All results below come from a machine-learned surrogate that estimates what the named method would give; none is a calculation or measurement. Some random noise has been added.

Surrogate DFT-r2SCAN | one cobalt atom in an interstitial position where Mo meets Ge(001) (remark: an idealized interface) | interfacial segregation energy (energy at the preferred interface site, taking the semiconductor interior as zero) | -2.6 eV
When scandium at an interstitial site at the junction of Hf0.6Mg0.4O1.6 and Si(001) (remark: an idealized interface; a learned potential made the glass) is treated with surrogate DFT-r2SCAN, the segregation energy (dopant energy at the best interface site minus that inside the semiconductor) is -4.4 eV.
System: the Se_Ge substitutional defect in the interfacial region of RhO2 (relaxed from COD 1538934)/Ge(111) (remark: an idealized interface); functional: surrogate DFT-r2SCAN; dopant segregation energy (best interface site relative to the semiconductor interior, negative if the interface is preferred): -2.46 eV.
Property: best-site segregation energy (interface minus semiconductor interior); system: a single manganese interstitial at the plane of contact between ScGe (CrB type) and Ge(001) (remark: an idealized interface); surrogate DFT-r2SCAN value: about -2.53 eV.
Property: interface segregation energy (referenced to the dopant inside the semiconductor, negative if the best interface site attracts it); system: a single sulfur interstitial located at the Si(001)/HfSiO4 boundary (remark: an idealized interface; a learned potential made the glass); surrogate DFT-r2SCAN value: about -2.48 eV.
Note on the titanium interstitial at an interface site in the Mo3Ga (relaxed from COD 4003990)/Si(001) stack (remark: an idealized interface): segregation energy with surrogate DFT-r2SCAN is about -2.69 eV.
For one niobium atom in an interstitial position located at the SiGe(001)/Y3Au2 (relaxed from COD 2018283) boundary (remark: an idealized interface), we find the surrogate DFT-r2SCAN interface segregation energy (lowest-energy interface site minus semiconductor bulk site) to be -1.20 eV.
For the Sc0.6La0.4O1.5/Si(001) interface with niobium at an interstitial site (remark: an idealized interface; a learned potential made the glass), the surrogate DFT-r2SCAN interfacial dopant segregation energy is 0.3 eV.
The short answer is that the surrogate DFT-r2SCAN interfacial segregation energy for a substitutional magnesium atom at the interface that Ge(110) forms with Ti5Si3 (remark: an idealized interface) is -2.35 eV.
Surrogate DFT-r2SCAN puts the segregation energy per atom (most stable interface position minus a position inside the semiconductor) for the H_i defect at the interface between ZrMo2 and Si(111) (remark: an idealized interface) at -2.0 eV.
The surrogate DFT-r2SCAN best-site segregation energy for tin occupying one Si site at the interface between IrGe and Si(111) (remark: an idealized interface) is about 0.25 eV.
The surrogate DFT-r2SCAN result for the bulk-to-interface segregation energy of an extra zirconium atom between lattice sites at the plane of contact between ScGa2 and SiGe(001) (remark: an idealized interface) is -2.1 eV.
Method: surrogate DFT-r2SCAN; property: segregation energy (dopant energy at the best interface site minus that inside the semiconductor); structure: ZrGa on Si(110) with the gallium-on-Si substitution at the interface (remark: an idealized interface); value: -1.10 eV.
With the surrogate DFT-r2SCAN functional, the solute segregation energy (energy with the dopant at its preferred interface site less that with it in the semiconductor) for interstitial niobium at the interface of TiAl on Si(111) (remark: an idealized interface) works out to -2.50 eV.
In surrogate DFT-r2SCAN, the segregation energy per atom (most stable interface position minus a position inside the semiconductor) associated with the gallium-on-Si substitution at the Ti5Ge3 (Mn5Si3 type)/SiGe(110) interface (remark: an idealized interface) is about -0.3 eV.
Surrogate DFT-r2SCAN | the Cl_i defect at the interface between Mo3Ga and Si(110) (remark: an idealized interface) | segregation energy (dopant energy at the best interface site minus that inside the semiconductor) | -3.6 eV
Next is ErLaO3 on Si(001) with interstitial boron at the interface (remark: an idealized interface; a learned potential made the glass), where surrogate DFT-r2SCAN puts the dopant segregation energy at -6.0 eV.
